Estimates for ideal, clean interfaces

PtSn (10-10)/MnPS3 (001) interface | surrogate r2SCAN+rVV10 (remark: this method failed a lab check: work of separation) | separation work: 0.35 J/m²
R3m NiS(10-11) on Fm-3m YSe(100) | surrogate r2SCAN+rVV10 | separation work: 1.93 J/m²
AcCl3 (10-10)/RuAl2 (001) interface | surrogate r2SCAN+rVV10 | separation work: 0.52 J/m²
NiSi2 (111)/Hf5Te4 (110) interface | surrogate r2SCAN+rVV10 | separation work: 1.36 J/m²
Ga (010) on a TaN (11−20) (ε-TaN structure) substrate | surrogate r2SCAN+rVV10 (remark: this method has passed no lab check, and failed one on pairs that react) | ideal work of separation (W_sep): 1.44 J/m²
YPt2 (111)/TaSi2 (0001) interface | surrogate r2SCAN+rVV10 | separation work: 3.95 J/m²
Pd (110)/NaHF2 (01-12) interface | surrogate r2SCAN+rVV10 (remark: this method failed a lab check: work of separation) | separation work: 0.5 J/m²
ZrB2 (0001)/PbF2 (111) interface | surrogate r2SCAN+rVV10 (remark: this method failed a lab check: work of separation) | separation work: 2.28 J/m²
HfSi2 (010)/MoSi2 (001) interface | surrogate r2SCAN+rVV10 | separation work: 3.48 J/m²
PtSe2 (0001)/cubic ZnS (111)B interface | surrogate r2SCAN+rVV10 (remark: this method failed a lab check: work of separation) | separation work: 0.44 J/m²
TaGe2 (10-11)/LiGa (111) interface | surrogate r2SCAN+rVV10 | separation work: 1.53 J/m²
Zr5Si3 (10-11)/TaTe2 (20-1) interface | surrogate r2SCAN+rVV10 | separation work: 1.8 J/m²
PbF2 (111)/BeO (11-20) interface | surrogate r2SCAN+rVV10 | separation work: 0.83 J/m²
SrMg (111)/TiN (100) interface | surrogate r2SCAN+rVV10 | separation work: 1.18 J/m²
BiCuS2 (001)/tetragonal BaTiO3 (210) interface | surrogate r2SCAN+rVV10 | separation work: 0.71 J/m²
Fm-3m LuS(100) on Imm2 Cu2SnTe3(101) | surrogate r2SCAN+rVV10 | separation work: 0.93 J/m²